crystal & symmetry & method & Im(ε) at 633 nm \\
\hline
NbHfB$_{3}$ & Cmcm, no. 63 & ML-r²SCAN & 21.2 \\
CuScGe$_{3}$ & Pnma, no. 62 & ML-r²SCAN & 29.4 \\
Zr2Mn3CoB4 & Imm2 & ML-r²SCAN & 23.3 \\
HfSe & P6$_{3}$/mmc, no. 194 & ML-r²SCAN & 17.5 \\
PtCu$_{3}$Ba$_{8}$ & R-3m, no. 166 & ML-r²SCAN+rVV10 & 7.6 \\
NdCu4Ga & F-43m & ML-r²SCAN & 37.4 \\
Ga$_{2}$Au$_{2}$CuY & P-3m1, no. 164 & ML-r²SCAN & 12.0 \\
Hg$_{2}$Nb$_{3}$Hf$_{6}$Y$_{3}$Li$_{4}$ & P4/mmm, no. 123 & ML-r²SCAN & 18.3 \\
NiHfS$_{4}$ & Immm, no. 71 & ML-r²SCAN & 9.5 \\
ordered Mg$_{1.5}$Zn$_{3.5}$Au & R-3m, no. 166 & ML-r²SCAN & 27.5 \\
Sn$_{6}$Ru$_{7}$Sc$_{4}$ & Im-3m, no. 229 & ML-r²SCAN & 21.8 \\
Zn$_{4}$Au$_{4}$Sr$_{3}$ & Immm, no. 71 & ML-r²SCAN & 12.1 \\